Compound & Symmetry & Functional & Result \\
\hline
VMn2O7 & No. 4 & ML-HSE06 hybrid DFT & electronic dielectric constant 6.1 \\
Ge(CN3)2 & No. 15 & ML-r²SCAN+U & mh* 4 m0 \\
PuGaFe2Ge4 & No. 25 & ML-r²SCAN, quasi-harmonic to first order & mean linear thermal expansion coefficient at room temperature from r2SCAN 14 ×10⁻⁶ K⁻¹ \\
Ba3NpZr2O9 & No. 164 & ML-r2SCAN meta-GGA & compression modulus 148 GPa \\